Output of a DFT surrogate:

[ML-r2SCAN+rVV10] monolayer ZrS₂/CoSi₂ (111): unrelaxed work of separation = 0.63 J/m²
[ML-r2SCAN+rVV10] monolayer Bi2Te3 on Ir(110): unrelaxed work of separation = 3.15 J/m²
[ML-r2SCAN+rVV10] monolayer GaTe/Ta (110): unrelaxed work of separation = 1.58 J/m²
[ML-r2SCAN+rVV10] monolayer MoS₂/Zn (101̄0): unrelaxed work of separation = 0.43 J/m²
[ML-r2SCAN+rVV10] monolayer WSe2 on RuO2(110): unrelaxed work of separation = 0.42 J/m²
[ML-r2SCAN+rVV10] monolayer MoSi₂N₄/Mo (110): unrelaxed work of separation = 0.87 J/m²
[ML-r2SCAN+rVV10] monolayer BiOI/Pd (100): unrelaxed work of separation = 1.08 J/m²
[ML-r2SCAN+rVV10] monolayer BiOI/Cr (110): unrelaxed work of separation = 0.99 J/m²
[ML-r2SCAN+rVV10] monolayer PdS₂/Sb (011̄2): unrelaxed work of separation = 0.36 J/m²
[ML-r2SCAN+rVV10] monolayer BiOBr/graphite: unrelaxed work of separation = 0.26 J/m²
[ML-r2SCAN+rVV10] monolayer h-BN/Pt (110): unrelaxed work of separation = 0.71 J/m²
[ML-r2SCAN+rVV10] monolayer TiS3 on IrO2(110): unrelaxed work of separation = 1.40 J/m²
[ML-r2SCAN+rVV10] monolayer ZrNCl/TaSe₂: unrelaxed work of separation = 0.23 J/m²
[ML-r2SCAN+rVV10] monolayer α-In₂Se₃ (tetrahedral In down)/CoSi₂ (110): unrelaxed work of separation = 0.82 J/m²
[ML-r2SCAN+rVV10] monolayer BiOCl on Ir(110): unrelaxed work of separation = 0.78 J/m²
[ML-r2SCAN+rVV10] monolayer ZrNCl/Pt (111): unrelaxed work of separation = 0.40 J/m²
[ML-r2SCAN+rVV10] monolayer α-In2Se3 (tetrahedral In down) on Au(100): unrelaxed work of separation = 0.57 J/m²
[ML-r2SCAN+rVV10] monolayer PtSe2 on IrTe2: unrelaxed work of separation = 0.38 J/m²
[ML-r2SCAN+rVV10] monolayer Sb₂Te₃/Ca₂N: unrelaxed work of separation = 2.02 J/m²
[ML-r2SCAN+rVV10] monolayer arsenene on NbN(100): unrelaxed work of separation = 1.36 J/m²
[ML-r2SCAN+rVV10] monolayer TiS3 on Rh(100): unrelaxed work of separation = 3.23 J/m²
[ML-r2SCAN+rVV10] monolayer GaSe/Re (101̄0): unrelaxed work of separation = 2.01 J/m²
[ML-r2SCAN+rVV10] monolayer WSi₂N₄/Co (0001): unrelaxed work of separation = 0.47 J/m²
[ML-r2SCAN+rVV10] monolayer SnS₂/ZrSiS: unrelaxed work of separation = 0.24 J/m²
[ML-r2SCAN+rVV10] monolayer α-In₂Se₃ (tetrahedral In down)/Mg (101̄0): unrelaxed work of separation = 1.10 J/m²
[ML-r2SCAN+rVV10] monolayer GaTe/ZrC (100): unrelaxed work of separation = 0.44 J/m²
[ML-r2SCAN+rVV10] monolayer MoSi₂N₄/NbN (100): unrelaxed work of separation = 0.66 J/m²
[ML-r2SCAN+rVV10] monolayer PtSe₂/CoSi₂ (110): unrelaxed work of separation = 1.03 J/m²
[ML-r2SCAN+rVV10] monolayer InSe/IrTe₂: unrelaxed work of separation = 0.28 J/m²
[ML-r2SCAN+rVV10] monolayer MoSSe (S side down)/Hf (0001): unrelaxed work of separation = 3.27 J/m²
[ML-r2SCAN+rVV10] monolayer α-In2Se3 (octahedral In down) on Co(10-10): unrelaxed work of separation = 3.11 J/m²
[ML-r2SCAN+rVV10] monolayer MoSi2N4 on V(110): unrelaxed work of separation = 1.10 J/m²